Estimated by a model fitted to DFT

compound, theory, remark, work of separation W_sep [J/m²]
CsCl-type YAg(110) covered by orthorhombic Zr2Se(110), surrogate r2SCAN+rVV10, -, 2.17
Pm-3m TiTc(100) on Fd-3m LiZn(111), surrogate r2SCAN+rVV10, -, 2.63
chalcopyrite AgGaTe2(101) covered by delafossite PtCoO2(0001), surrogate r2SCAN+rVV10, this method failed a lab check: work of separation, 3.17
L12 ScRh3(110) covered by Cu3Au-type VIr3(110), surrogate r2SCAN+rVV10, -, 6.45
Ni(001) coating on ZrSi2(001), surrogate r2SCAN+rVV10, "this method has passed no lab check, and failed one on pairs that react", 4.41
body-centered cubic V(100) covered by ζ-Fe2N-type V2C(110), surrogate r2SCAN+rVV10, -, 4.86
orthorhombic Bi2MoO6(110) covered by tetragonal CoSn2(110), surrogate r2SCAN+rVV10, this method failed a lab check: work of separation, 0.76
Cmcm ScGe2(010) on I41/amd YSi2(103), surrogate r2SCAN+rVV10, -, 1.88
cubic SrTiO3(100) covered by tetragonal ZrSiS(001), surrogate r2SCAN+rVV10, this method failed a lab check: work of separation, 0.58
hexagonal YSi2(10-11) covered by 3C-Ag(111), surrogate r2SCAN+rVV10, -, 1.68
R-3m Bi(0001) on Pmmn Cu3Ge(100), surrogate r2SCAN+rVV10, -, 0.91
Cu(111) coating on MgO(110), surrogate r2SCAN+rVV10, this method failed a lab check: a work of adhesion's change between two substrates, 1.59
face-centered cubic Rh(100) covered by MgCu2-type YPt2(111), surrogate r2SCAN+rVV10, -, 4.58
cubic GaAs(111)A covered by cubic NiAl(110), surrogate r2SCAN+rVV10, this method failed a lab check: work of separation, 1.29
P63/mmc Pt2Si3(0001) on I4/mmm Ba2ZrS4(001), surrogate r2SCAN+rVV10, this method failed a lab check: work of separation, 1.05
orthorhombic AlO2H(100) covered by Cu3Au-type NbIr3(100), surrogate r2SCAN+rVV10, this method failed a lab check: work of separation, 1.05
CuAu-type NbIr(101) covered by cubic YP(100), surrogate r2SCAN+rVV10, -, 2.42
trigonal CaMg2Bi2(0001) covered by face-centered cubic Ac(100), surrogate r2SCAN+rVV10, this method failed a lab check: work of separation, 1.28
P6/mmm ThNi2(10-11) on P6/mmm NbAu2(10-10), surrogate r2SCAN+rVV10, -, 3.78
Pca21 HfO2(100) on P2/c InTaO4(010), surrogate r2SCAN+rVV10, -, 2.69
hexagonal YSi2(10-10) covered by cubic LaPt2(111), surrogate r2SCAN+rVV10, -, 2.8
trigonal La2O2S(0001) covered by t-ZrO2(100), surrogate r2SCAN+rVV10, -, 1.82
cubic NiAl(110) covered by hexagonal Hf5Ge3(10-11), surrogate r2SCAN+rVV10, -, 2.99
Pm-3n V3Sn(100) on I-42m Ag2BaGeS4(001), surrogate r2SCAN+rVV10, this method failed a lab check: work of separation, 2.37
tetragonal Mo2B(001) covered by cubic HoTl(110), surrogate r2SCAN+rVV10, -, 3.3
hexagonal NbAu2(10-10) covered by ε-Ni3N(0001), surrogate r2SCAN+rVV10, -, 4.83
cubic ZnTe(100) covered by hexagonal AuSn(10-11), surrogate r2SCAN+rVV10, this method failed a lab check: work of separation, 0.82
hexagonal GaN(10-10) covered by cubic Ag2O(110), surrogate r2SCAN+rVV10, -, 1.76
tetragonal SrS2(112) covered by cubic CoCr2O4(100), surrogate r2SCAN+rVV10, -, 1.7
rutile-type RuO2(110) covered by body-centered cubic W(100), surrogate r2SCAN+rVV10, -, 5.27
Al3Sc(111) on CaWO4(001) (scheelite structure), surrogate r2SCAN+rVV10, this method failed a lab check: a work of adhesion's change between two substrates, 0.74
tetragonal RbAlF4(001) covered by hexagonal GaN(10-10), surrogate r2SCAN+rVV10, -, 0.25